Surrogate-model predictions for known or invented materials (not simulated directly)

RuV3O9 (C2/c), (100) surface, from the bulk band edges / ML-HSE06 / ionization potential: 7.50 eV
Pb2Hf3O8(31-1) surface (C2/m), from the bulk band edges / ML-HSE06 / ionization potential: 6.34 eV
FrRbGeTeS (C2), (201) surface, from the bulk band edges / ML-HSE06 / ionization potential: 3.83 eV
In2SiSe4(100) surface (I222), from the bulk band edges / ML-HSE06 / ionization potential: 5.77 eV
KNaBa3Al6O12(10-11) surface (R-3m), from the bulk band edges / ML-HSE06 / ionization potential: 3.67 eV
AlSSbO6 (P42nm), (110) surface, from the bulk band edges / ML-HSE06 / ionization potential: 7.67 eV
ruthenium diarsenide(010) surface (Pnnm), from the bulk band edges / ML-r²SCAN / ionization potential: 5.59 eV
CsRbMgGeTe4(103) surface (I-4), from the bulk band edges / ML-HSE06 / ionization potential: 4.88 eV
MgAs2F12(001) surface (P-1), from the bulk band edges / ML-r2SCAN+rVV10 / ionization potential: 11.28 eV
As2GeTe2 (P21/c), (11-1) surface, from the bulk band edges / ML-r2SCAN+rVV10 / ionization potential: 4.96 eV
Ba9Si4Bi2O22(001) surface (P-4), from the bulk band edges / ML-r²SCAN / ionization potential: 3.97 eV
Ba2(O2)F2(102) surface (P21/c), from the bulk band edges / ML-r²SCAN / ionization potential: 4.03 eV
AgCuF3 (C2/c), (10-1) surface, from the bulk band edges / ML-HSE06 / ionization potential: 7.76 eV
Al(OH)2Br·2H2O(100) surface (C2/c), from the bulk band edges / ML-r2SCAN+rVV10 / ionization potential: 6.64 eV
AlBiO3 (R-3c), (10-14) surface, from the bulk band edges / ML-HSE06 / ionization potential: 6.78 eV
Co3P2O8(110) surface (Cmc21), from the bulk band edges / ML-r2SCAN+U / ionization potential: 7.16 eV
HfMo6S8(100) surface (P1), from the bulk band edges / ML-r²SCAN / ionization potential: 5.30 eV
Sc3In5S12(011) surface (P21/m), from the bulk band edges / ML-HSE06 / ionization potential: 6.60 eV
Cu2MnO4(310) surface (Fdd2), from the bulk band edges / ML-r2SCAN+U / ionization potential: 6.07 eV
SbGa2Te4(110) surface (P4/nnc), from the bulk band edges / ML-HSE06 / ionization potential: 5.04 eV
Ca3MnMo2O8(100) surface (P21), from the bulk band edges / ML-HSE06 / ionization potential: 3.88 eV
Ba2Re6S11(10-14) surface (R-3c), from the bulk band edges / ML-r²SCAN / ionization potential: 4.53 eV
lithium niobate(013) surface (Pnma), from the bulk band edges / ML-HSE06 / ionization potential: 8.48 eV
AgP3N11(100) surface (C2/c), from the bulk band edges / ML-HSE06 / ionization potential: 7.29 eV